# Neural-network predictions

1. orthorhombic LiNa2SbSeS3 (space group Pmn21): ML-r2SCAN (remark: without LO-TO splitting) highest optical phonon frequency at Γ 408 cm-1
2. monoclinic CsAlSiO4 (space group P21/c): ML-r2SCAN (remark: without LO-TO splitting) highest optical phonon frequency at Γ 1109 cm-1
3. cubic sodium selenoantimonate (space group I-43m): ML-r²SCAN+rVV10 (remark: without LO-TO splitting) highest optical phonon frequency at Γ 261 cm-1
4. monoclinic Pb2CdWO6 (space group C2/c): ML-r2SCAN (remark: without LO-TO splitting) highest optical phonon frequency at Γ 842 cm-1
5. orthorhombic Y3Ti6CuB2O18 (space group Pmc21): ML-r²SCAN+U (remark: without LO-TO splitting) highest optical phonon frequency at Γ 1194 cm-1
6. Ba2SrO3 (space group Immm): ML-r2SCAN (remark: without LO-TO splitting) highest optical phonon frequency at Γ 325 cm-1
7. orthorhombic K3TeN2O2F9 (space group Cmmm): ML-r²SCAN+rVV10 (remark: without LO-TO splitting) highest optical phonon frequency at Γ 1844 cm-1
8. rhombohedral Tl5As2F12 (space group R-3m): ML-r²SCAN+rVV10 (remark: without LO-TO splitting) highest optical phonon frequency at Γ 561 cm-1
9. Li5Mn7Al4Cu2O24 (space group P21): ML-r²SCAN+U (remark: without LO-TO splitting) highest optical phonon frequency at Γ 766 cm-1
10. orthorhombic CoMoTeO6 (space group P21212): ML-r²SCAN+U+rVV10 (remark: without LO-TO splitting) highest optical phonon frequency at Γ 947 cm-1
11. triclinic LaGd3Ta12In6O46 (space group P1): ML-r²SCAN+U (remark: without LO-TO splitting) highest optical phonon frequency at Γ 894 cm-1
12. orthorhombic CuC8O3F11 (space group Cmcm): ML-r²SCAN+rVV10 (remark: without LO-TO splitting) highest optical phonon frequency at Γ 1743 cm-1
13. La2TiO5 (space group Amm2): ML-r2SCAN (remark: without LO-TO splitting) highest optical phonon frequency at Γ 767 cm-1
14. Ho7BO12 (space group P-1): ML-r2SCAN (remark: without LO-TO splitting) highest optical phonon frequency at Γ 965 cm-1
15. orthorhombic TiSn7O16 (space group Immm): ML-HSE06 (remark: without LO-TO splitting) highest optical phonon frequency at Γ 794 cm-1
16. Nd2Sn2SiO7 (space group P-421m): ML-r2SCAN (remark: without LO-TO splitting) highest optical phonon frequency at Γ 925 cm-1